A fitted model's guesses for real and hypothetical materials (not calculations):

ML-r²SCAN+rVV10 gives TaP2F2 in P-1, #2 (temperature: 300 K) a κ_lat without phonon-isotope scattering of 10.3 W m⁻¹ K⁻¹. ML-r2SCAN gives Li2MnGeTe4 in Pc, #7 (temperature: 300 K) a κ_lat without phonon-isotope scattering of 2.38 W m⁻¹ K⁻¹. ML-r2SCAN gives YIrSe3 in P2_1, #4 (temperature: 300 K) a κ_lat without phonon-isotope scattering of 2.15 W m⁻¹ K⁻¹. ML-r2SCAN gives MgLa2SnO6 in R3, #146 (temperature: 300 K) a κ_lat without phonon-isotope scattering of 3.5 W m⁻¹ K⁻¹. ML-r2SCAN gives Ca6N3IBr2 in P-3m1, #164 a κL (avg., isotopically pure, 300 K, r2SCAN-BTE) of 4.2 W m⁻¹ K⁻¹. ML-r2SCAN gives strontium scandate in Fd-3m, #227 (temperature: 300 K) a κ_lat without phonon-isotope scattering of 7.5 W m⁻¹ K⁻¹. ML-r²SCAN+rVV10 gives PtSn3S8 in P2_1, #4 (temperature: 300 K) a κ_lat without phonon-isotope scattering of 10.5 W m⁻¹ K⁻¹. ML-r²SCAN+rVV10 predicts that GaAlSe3 in I4_1/amd, #141 has a κL (avg., isotopically pure, 300 K, r2SCAN-BTE) of 3.13 W m⁻¹ K⁻¹. ML-r²SCAN+U predicts that CaCoAs2O7 in P-1 (at 300 K) has a κ_lat without phonon-isotope scattering of 1.96 W m⁻¹ K⁻¹. ML-r²SCAN+rVV10 gives Na2AuSb in Cmcm, #63 (temperature: 300 K) a κ_lat without phonon-isotope scattering of 0.99 W m⁻¹ K⁻¹. ML-r2SCAN gives La2SiAg4O11 in Pbcn, #60 (temperature: 300 K) a κ_lat without phonon-isotope scattering of 4.5 W m⁻¹ K⁻¹. ML-r²SCAN+rVV10 predicts that Sb2SeS2 in C2/m, #12 has a κL (avg., isotopically pure, 300 K, r2SCAN-BTE) of 1.38 W m⁻¹ K⁻¹. ML-r²SCAN+U gives Mg2Cr6Sb2O15 in P-1, #2 (temperature: 300 K) a κ_lat without phonon-isotope scattering of 13.8 W m⁻¹ K⁻¹. ML-r2SCAN gives BiGaSO6 in P-31c (temperature: 300) a κL (avg., isotopically pure, 300 K, r2SCAN-BTE) of 4.2 W m⁻¹ K⁻¹. ML-r²SCAN+rVV10 gives Cd3SiP2S2 in P-4m2 (at 300 K) a κ_lat without phonon-isotope scattering of 7.3 W m⁻¹ K⁻¹. ML-r2SCAN predicts that Cu2ZnTeS4 in I-42m, #121 (temperature: 300 K) has a κ_lat without phonon-isotope scattering of 3.9 W m⁻¹ K⁻¹.